# ML estimates for possibly hypothetical materials (not simulated directly)

Formula  Symmetry  Case  Theory  Ionisation energy [eV]
Li$_4$CdP$_2$  R$\bar{3}$m, no. 166  (0001) facet  ML-r2SCAN+rVV10  3.57
AcInS$_2$  P2$_1$/m, no. 11  (010) facet  ML-r²SCAN  4.52
Al$_2$SSe$_4$  P1, no. 1  (11$\bar{1}$) facet  ML-r2SCAN+rVV10  5.88
BaSnFe$_2$O$_6$  C2/m, no. 12  (001) facet  ML-r²SCAN  2.79
TlPb$_4$LaSe$_6$  I4$_1$/amd, no. 141  (100) facet  ML-r²SCAN  4.55
Mg$_{10}$Te$_2$Se$_5$S$_3$  Pc, no. 7  (010) facet  ML-r²SCAN  6.03
MgAl$_2$Te$_4$  R$\bar{3}$m, no. 166  (0001) facet  ML-r2SCAN+rVV10  4.71
SiS$_2$  Ibam, no. 72  (211) facet  ML-r²SCAN  6.47